At the ML-r²SCAN level, Al2PtGa2 in C2/m shows a solar absorptance α$_{s}$ (opaque) of 34.9 %.

According to ML-r²SCAN, Ca$_{2}$Ni$_{3}$CuP$_{4}$ (calcium nickel copper phosphide) in P$\bar{4}$m2, tetragonal has a solar absorptance α$_{s}$ (opaque) of 43.4 %.

At the ML-r²SCAN level, Li2Pd5Si in Cmcm shows a solar absorptance α$_{s}$ (opaque) of 37.8 %.

At the ML-r²SCAN level, Mg4 Sb2 Se1 Te1 in P2/m, monoclinic shows a solar absorptance α$_{s}$ (opaque) of 61.6 %.